Output of a DFT surrogate for materials that may not exist (not simulated directly):

1. ordered Mg0.5Zn0.5S (Pmc21, #26), Mn_Zn defect, under the most favorable growth conditions for the defect: ML-r2SCAN+rVV10 with HSE06 band edges (remark: further charges may be stable) energy of formation for net charge +1 with the electron chemical potential at the VBM -0.6 eV